Output of a DFT surrogate (not simulated directly)

formula, symmetry, theory, result
ordered LaAl0.5Ga0.5O3, Pm, ML-r2SCAN, orientation-averaged linear expansion coefficient α(300 K) 8.9 10⁻⁶/K
half-Heusler YPtSb(110)/cubic AlAs(110) junction, -, ML-r²SCAN+rVV10 with HSE06 band edges, Ev(YPtSb) - Ev(AlAs) 1.34 eV